ML estimates for known or invented materials:

## hexagonal PdVS$_{2}$ [P$\bar{6}$m2, #187]
ML-r2SCAN meta-GGA results
shear modulus: 56 GPa

## HfZr4C4 [P2/c]
ML-r2SCAN meta-GGA results
shear modulus: 136 GPa

## β-ZnMoO$_{4}$
ML-r2SCAN+rVV10 results
shear modulus: 47.1 GPa

## orthorhombic TlAgZn$_{2}$Bi$_{2}$S$_{6}$ [I222, #23]
ML-r2SCAN meta-GGA results
shear modulus: 16.2 GPa

## rhombohedral LaCd$_{3}$PSe$_{3}$ [R3m, #160]
ML-r2SCAN+rVV10 results
shear modulus: 17.3 GPa

## La6BiSb2Se3 [C2/m]
ML-r2SCAN+rVV10 results
shear modulus: 35.3 GPa

## trigonal InO(NO$_{3}$) [P$\bar{3}$, #147]
ML-r2SCAN+rVV10 results
shear modulus: 13.2 GPa

## trigonal RbAuZn [P$\bar{3}$m1, #164]
ML-r2SCAN meta-GGA results
shear modulus: 8.8 GPa

## monoclinic AuHfTeO$_{6}$ [C2/c, #15]
ML-r2SCAN meta-GGA results
shear modulus: 33.8 GPa

## monoclinic NiRhIr$_{2}$Si$_{2}$ [P2/m, #10]
ML-r2SCAN meta-GGA results
shear modulus: 100 GPa

## orthorhombic Ga$_{2}$Fe$_{8}$Co$_{2}$B$_{5}$ [Cmce, #64]
ML-r2SCAN meta-GGA results
shear modulus: 104 GPa

## orthorhombic Yb$_{3}$AlS [Pnma, #62]
ML-r2SCAN meta-GGA results
shear modulus: 30.7 GPa

## tetragonal Hf$_{4}$V$_{3}$BN$_{5}$ [I4, #79]
ML-r2SCAN meta-GGA results
shear modulus: 173 GPa

## tetragonal Mg$_{3}$Ga$_{8}$Al$_{2}$Sn$_{3}$P$_{16}$ [P$\bar{4}$2c, #112]
ML-r2SCAN meta-GGA results
shear modulus: 43.4 GPa

## CoSiTe [Pca21]
ML-r2SCAN meta-GGA results
shear modulus: 86 GPa

## Ag3SbO3 [P-31m]
ML-r2SCAN meta-GGA results
shear modulus: 15.7 GPa